compound  symmetry  case  functional  remark  result
orthorhombic MgBa$_4$Si$_2$N$_6$  Fddd, #70  -  ML-r2SCAN meta-GGA  -  hole mass (along c) 2.46 m_e
Ni3Te13Pt  Cmcm  -  ML-r²SCAN+rVV10  -  resistivity times mean free path along worst axis 33.2 ×10⁻¹⁶ Ω m²
rhombohedral lutetium palladium manganese oxide (Lu$_2$PdMnO$_6$)  R$\bar{3}$, #148  -  ML-r²SCAN+U  -  hole mass (along c) 1.70 m_e
Cu$_2$ZnGeSe$_4$ (001) on a LaTaO$_4$ (100) substrate, lattice match 3  -  -  ML-r²SCAN+rVV10  -  shortest distance across 1.99 Å
Pd8AgGe2  Immm  -  ML-r2SCAN meta-GGA  -  unscreened plasma energy of free electrons 4.40 eV
monoclinic SnCu$_2$Cd$_7$Ca$_3$Se$_{10}$S$_3$  Cm, #8  -  ML-r2SCAN meta-GGA  -  largest thickness coupling k2 1.80 %
tetragonal calcium silver vanadium oxide (CaAg$_2$VO$_4$)  P4$_2$/mcm, #132  -  ML-r²SCAN+U  -  magnetisation 0.010 T
orthorhombic Sb$_3$Pt$_8$Rh  Pmma, #51  -  ML-r2SCAN meta-GGA  -  vibrational free energy (1000 K) -493 meV/atom
trigonal Ca$_3$YFe$_4$As$_6$Au$_2$  P$\bar{3}$m1, #164  -  ML-r2SCAN meta-GGA  -  absorption of a small sphere in water (700 to 1350 nm) 5.46 μm²/μm³
triclinic copper zirconium sulfide (CuZr$_3$S$_6$)  P$\bar{1}$, #2  -  ML-r2SCAN meta-GGA  -  hydrostatic bulk modulus 57 GPa
C10H18Cl2CoN6  P-1  -  ML-r²SCAN+rVV10  -  electron density of states mass 13.6 m_e
tetragonal Co$_{14}$Al intermetallic  P4$_2$/mnm, #136  -  ML-r2SCAN meta-GGA  -  hydrostatic bulk modulus 202 GPa
tetragonal ScTaMn$_2$ intermetallic  I4/mmm, #139  -  ML-r2SCAN meta-GGA  -  elastic constant (C12) 47 GPa
K3Y3NdSe8  R-3m  -  ML-r²SCAN+rVV10  4f moments left out  net magnetic moment 0.003 μB/atom
La5RuSe4  I4/m  -  ML-r²SCAN+rVV10  -  states at the Fermi level 0.74 per eV per atom
calcium ferrite-type In$_2$SrO$_4$  -  $\mathrm{Fe_{In}}$ center, optimal growth conditions for forming the defect  ML-r²SCAN with HSE06 band edges  further charges may be stable  formation energy with Fermi level at valence band top (charge +2) -1.72 eV